- hexagonal copper orthoborate (P-62m): ML-r2SCAN+U predicted band gap 1.64 eV
- monoclinic In$_2$ZnBaGe (C2/m): ML-r²SCAN energy of formation -0.39 eV/atom
- orthorhombic AsGaTeSe(011) surface (I2$_1$2$_1$2$_1$): ML-r2SCAN+rVV10 surface energy 0.40 J/m2
- aluminum boron calcium oxide glass (Al$_{0.58}$B$_{0.3}$Ca$_{0.12}$O$_{1.44}$): ML-r2SCAN with HSE06's shift (remark: a learned potential made the glass; this method failed a lab check) predicted Tauc gap 6.25 eV
- CsCl-type HoHg (100)/hexagonal BeO (10-10) junction, lattice match 2: ML-r2SCAN+rVV10 (remark: this method failed a lab check) work of separation 1.29 J/m²
- Al$_{22.3}$Si$_{18.3}$O$_{38}$N$_{21.4}$ glass: ML-r²SCAN (remark: a learned potential made the glass) static dielectric constant 8.0
- Hf2V2C3 (R-3m), neutral C vacancy, C-rich: ML-r²SCAN defect formation energy 1.92 eV
- monoclinic MoSi$_2$O$_6$ (C2/c), one silicon and one molybdenum atom with their lattice sites swapped, charge: 0: ML-r2SCAN+U energy to exchange two nearby atoms 2.11 eV